At the ML-r2SCAN+rVV10 and r2SCAN level, ZnIn2Se2O2 in C2 shows a hole–LO-phonon Fröhlich coupling α_h of 1.34. At the ML-DFT-r2SCAN level, ScCrO₃ in Pna2₁, no. 33 shows a hole–LO-phonon Fröhlich coupling α_h of 4.7. According to ML-DFT-r2SCAN, PtSbTh in P2₁/c, no. 14 has a hole–LO-phonon Fröhlich coupling α_h of 0.211. At the ML-DFT-r2SCAN level, CdGe₇Te₈ in R3m, no. 160 shows a hole–LO-phonon Fröhlich coupling α_h of 0.256. At the ML-r2SCAN+rVV10 and r2SCAN level, AgScHfSe4 in Imma shows a hole–LO-phonon Fröhlich coupling α_h of 0.91. According to ML-r2SCAN+rVV10 and r2SCAN, Sn2As4S3O9 in R3 has a hole–LO-phonon Fröhlich coupling α_h of 4.2. At the ML-DFT-r2SCAN level, strontium dialuminate in C2/c, no. 15 shows a hole–LO-phonon Fröhlich coupling α_h of 7.2. According to ML-DFT-r2SCAN, ordered CuIn₀.₅Al₀.₅S₂ in I4̄2m, no. 121 has a hole–LO-phonon Fröhlich coupling α_h of 0.72. At the ML-DFT-r2SCAN level, Cd₂Sr₂S₆ in P2₁/c, no. 14 shows a hole–LO-phonon Fröhlich coupling α_h of 2.84. At the ML-r2SCAN+rVV10 and r2SCAN level, K4NpS5 in I4/m shows a hole–LO-phonon Fröhlich coupling α_h of 5.6. At the ML-DFT-r2SCAN level, FeSr₄RbN₁₇ in P2/c, no. 13 shows a hole–LO-phonon Fröhlich coupling α_h of 8.7. According to ML-DFT-r2SCAN, WZnON₂ in P1, no. 1 has a hole–LO-phonon Fröhlich coupling α_h of 1.54. According to ML-r2SCAN+rVV10 and r2SCAN, ZnBe₃SiTe₇ in P1, no. 1 has a hole–LO-phonon Fröhlich coupling α_h of 0.268. At the ML-r2SCAN+rVV10 and r2SCAN level, Si2SnSe6 in Pmna shows a hole–LO-phonon Fröhlich coupling α_h of 1.19. At the ML-r2SCAN+rVV10 and r2SCAN level, ZnMgGeTe₂Se₂ in P1̄, no. 2 shows a hole–LO-phonon Fröhlich coupling α_h of 0.72. At the ML-DFT-r2SCAN level, C₄H₆MnO₆ in P2₁2₁2₁, no. 19 shows a hole–LO-phonon Fröhlich coupling α_h of 13.0. According to ML-DFT-r2SCAN, cadmium pyrophosphate in R3m, no. 160 has a hole–LO-phonon Fröhlich coupling α_h of 6.0. According to ML-DFT-r2SCAN, YSiAg4P3S16 in Cmm2 has a hole–LO-phonon Fröhlich coupling α_h of 2.06. At the ML-DFT-r2SCAN level, CuPbPO₄ in P1̄, no. 2 shows a hole–LO-phonon Fröhlich coupling α_h of 8.3. According to ML-r2SCAN+rVV10 and r2SCAN, Ca₂Ba₆Ge₂Se₃O₉ in P4/nmm, no. 129 has a hole–LO-phonon Fröhlich coupling α_h of 4.9. According to ML-DFT-r2SCAN, BiAgTeSe in P4/nmm, no. 129 has a hole–LO-phonon Fröhlich coupling α_h of 0.94. According to ML-DFT-r2SCAN, ScLiRbF₅ in C2/c, no. 15 has a hole–LO-phonon Fröhlich coupling α_h of 19.1. According to ML-DFT-r2SCAN, ordered Ba₀.₅Sr₀.₅Ga₄O₇ in Pbcn, no. 60 has a hole–LO-phonon Fröhlich coupling α_h of 9.6. At the ML-DFT-r2SCAN level, Ga₂Ba₃O₅F₂ in P1̄, no. 2 shows a hole–LO-phonon Fröhlich coupling α_h of 10.8.